Crystal  Space group  Method  States at Fermi level [per eV per atom]
Pd2C  P2, No. 3  ML-DFT (r2SCAN)  0.287